These calculated values have been blurred a little, so none is exact.

[approximate HSE06] The impurity transfer energy from bulk GaAs to bulk Al0.25Ga0.75As for an interstitial hydrogen atom at the interface of Al0.25Ga0.75As grown on (001)-oriented GaAs (1.56×10¹⁴ per cm²) is 0.03 eV.
Modelling P in place of Ge or Si at the interface of Si0.5Ge0.5 on Si(110) (1.19×10¹⁴ per cm²) (remark: the alloy is an ordered stand-in) with approximate HSE06, one finds that the solute partitioning energy from silicon into Si0.5Ge0.5 is about 0.1 eV.
The value we adopt for the approximate HSE06 impurity transfer energy from bulk InP to bulk In0.5Al0.5As of N in place of As or P at the interface of In0.5Al0.5As on InP(001) (1.43×10¹⁴ per cm²) is -0.57 eV.
The approximate HSE06 prediction for the impurity transfer energy from bulk In0.5Ga0.5As to bulk In0.5Al0.5As of substitutional Mg on the Al, Ga or In site at the In0.5Al0.5As/In0.5Ga0.5As(001) heterointerface (1.44×10¹⁴ per cm²) is 0.0 eV.
For tin sitting on gallium or indium sites where the In0.25Ga0.75N layer meets the underlying GaN(0001) (2.85×10¹⁴ per cm²), we find the approximate r2SCAN impurity transfer energy from bulk GaN to bulk In0.25Ga0.75N to be about -0.2 eV.
If approximate HSE06 is used for the Ge/Si0.25Ge0.75(001) heterojunction with Cu incorporated interstitially at the interface (1.59×10¹⁴ per cm²) (remark: another sort of site lies lower; the alloy is an ordered stand-in), the resulting partition energy ΔE (in Ge − in Si0.25Ge0.75) is about 0.1 eV.
If approximate r2SCAN is used for selenium sitting on arsenic or phosphorus sites where the In0.5Al0.5As layer meets the underlying InP(001) (1.43×10¹⁴ per cm²), the resulting impurity transfer energy from bulk InP to bulk In0.5Al0.5As is about 0.13 eV.
